Estimated by a model fitted to DFT

Task: estimate the surrogate HSE06 result for the Zn_Al-C_i complex in 2H-AlN.
Answer: complex binding energy ((Zn_Al–C_i)^0 from Zn_Al^- + C_i^+, energy released on pairing) 1.13 eV

Task: estimate the surrogate HSE06 result for the Al_Si-Bi_Si complex in diamond cubic Si (Fd-3m).
Answer: complex binding energy (neutral defects, energy released on pairing) 1.78 eV

Task: estimate the ML-HSE06 result for Ge on W's site next to Ta on W's site in 2H-WSe2 (P63/mmc).
Answer: complex binding energy (Fermi energy at mid-gap, energy released on pairing) -0.37 eV

Q: What does ML-predicted HSE06 give for F on N's site next to interstitial H in h-BN (P63/mmc)?
A: The complex binding energy ((F_N–H_i)^+ from F_N^0 + H_i^+, energy released on pairing) is 4.29 eV.

Task: estimate the ML-predicted HSE06 result for the Be_Ge-F_i complex in quartz-type GeO2.
Answer: complex binding energy ((Be_Ge–F_i)^- from Be_Ge^0 + F_i^-, energy released on pairing) 1.12 eV

Task: estimate the estimated HSE06 result for a defect pair of Mo substituting for La and the vanadium interstitial in rhombohedral AlLaO3 (R-3c).
Answer: complex binding energy ((Mo_La–vanadium_i)^5+ from Mo_La^2+ + vanadium_i^3+, energy released on pairing) -0.2 eV

Q: What does estimated HSE06 give for the Zr_Ga-N_i complex in monoclinic Ga2O3?
A: The complex binding energy ((Zr_Ga–N_i)^2+ from Zr_Ga^+ + N_i^+, energy released on pairing) is -0.34 eV.

Task: estimate the ML-predicted HSE06 result for a defect pair of N substituting for S and the vanadium interstitial in 2H-MoS2.
Answer: complex binding energy (neutral defects, energy released on pairing) 2.07 eV

Q: What does surrogate HSE06 give for As on Si's site next to interstitial Li in alpha-quartz SiO2 (P3221)?
A: The complex binding energy ((As_Si–Li_i)^+ from As_Si^0 + Li_i^+, energy released on pairing) is 0.31 eV.

Q: What does estimated HSE06 give for B on W's site next to Mo on W's site in 2H-WS2 (P63/mmc)?
A: The complex binding energy (neutral defects, energy released on pairing) is 0.01 eV.

Q: What does ML-estimated HSE06 give for the F_Ca-Ti_Ca complex in fluorite CaF2?
A: The complex binding energy (neutral defects, energy released on pairing) is 3.38 eV.

Task: estimate the estimated HSE06 result for the F_O-C_i complex in MgO (Fm-3m).
Answer: complex binding energy ((F_O–C_i)^3+ from F_O^+ + C_i^2+, energy released on pairing) -0.65 eV